# Machine-learning estimates for real and hypothetical materials (not first-principles results)

amorphous SiO2/HfO2 stack with a layer of beryllium oxide at a cation areal density of 10.9×10¹⁴ cm⁻²; ML-DFT (r2SCAN) (remark: a learned potential made the glass; this method failed a lab check; the HfO2 is largely crystalline); threshold-voltage change (ΔV_TH) 0.05 V
orthorhombic MgSnO in Pmma; ML-r2SCAN+rVV10; bulk modulus B_0 75 GPa
rhombohedral Ca3Zn2AsO6 in R-3c; ML-hybrid DFT (HSE06); estimated VBM–CBM gap 0.0 eV
monoclinic Hf2In2Sn4Te5 in P21, interchange of one Sn atom and one Te atom, charge: 0; ML-r2SCAN+rVV10; swap energy ΔE_swap for two nearby atoms 0.7 eV
orthorhombic CaTi2O5 in Cmcm; ML-hybrid DFT (HSE06); ε(0) 24
molybdenum phosphide/AlGaSb2(001) Schottky junction; ML-r2SCAN with HSE06 band edges (remark: this method failed a lab check); Φ_Bn 0.5 eV
(121) orthorhombic Na2MnO3 surface in Imma; ML-DFT (r2SCAN); E_surf 0.8 J/m²
tetragonal Tl2CdGeS4 in I-42m, at 300 K; ML-r2SCAN+rVV10; isotopically pure lattice thermal conductivity 0.6 W/(m·K)
interface between iridium(111) and TiO2-terminated strontium titanate (001); ML-r2SCAN+rVV10 with HSE06 band edges; Φ_Bn 0.6 eV
orthorhombic Y4SnTe5Se in Cmmm; ML-r2SCAN+rVV10; ΔH_f -1.5 eV atom⁻¹
triclinic Al3Se4I3Br21O24 in P-1; ML-r2SCAN+rVV10; effective mass of electrons 11 m₀
interface between titanium aluminide (101) and sodium tantalate (001); ML-r2SCAN+rVV10 (remark: this method failed a lab check); separation work 1.8 J/m²
YSc3O6 in P21/m, interstitial H; an ML model of the study of a defect (r2SCAN, against HSE06's band edges) (remark: further charges may be stable); ΔE_f of the defect at midgap under optimal growth conditions for its formation 0.5 eV
triclinic LuNb2Al4Fe7Pd3 in P-1; ML-DFT (r2SCAN); plasma energy 2.2 eV
VCoSi on Si(001), with segregated In; ML-DFT (r2SCAN); specific interface energy γ_i 1.5 J/m²
BaCeF6 in R-3m, (11-20) surface, from the bulk band edges; ML-hybrid DFT (HSE06); IP 10.2 eV